Estimated by a model fitted to DFT

compound  functional  remark  result
film of hcp Lu (10-11) on tetragonal PtS (100)  ML-r2SCAN+rVV10  this method failed a lab check: work of separation  ideal work of separation (W_sep) 4.43 J/m^2
Fm-3m Pd(111) on Pnma ZrGe(110)  ML-r2SCAN+rVV10  -  ideal work of separation (W_sep) 3.63 J/m^2
film of Ruddlesden-Popper Ba2ZrS4 (001) on SiO2 (100) (I-42d)  ML-r2SCAN+rVV10  -  ideal work of separation (W_sep) 1.7 J/m^2
P21/m ZrTe3(10-1) on Pnma YF3(010)  ML-r2SCAN+rVV10  this method failed a lab check: work of separation  ideal work of separation (W_sep) 0.33 J/m^2
film of tetragonal TiAl (001) on cubic Ag3PO4 (100)  ML-r2SCAN+rVV10  this method failed a lab check: work of separation  ideal work of separation (W_sep) 4.18 J/m^2
Ti (0001)/CaZrO3 (001) interface  ML-r2SCAN+rVV10  this method failed a lab check: a work of adhesion's change between two substrates  separation work 2.49 J/m^2
film of tetragonal InGaP2 (112) [zincblende (110)] on hexagonal MoS2 (0001)  ML-r2SCAN+rVV10  -  ideal work of separation (W_sep) 0.26 J/m^2
film of monoclinic Pt3Si (11-1) on perovskite YScO3 (110)  ML-r2SCAN+rVV10  this method failed a lab check: work of separation  ideal work of separation (W_sep) 1.96 J/m^2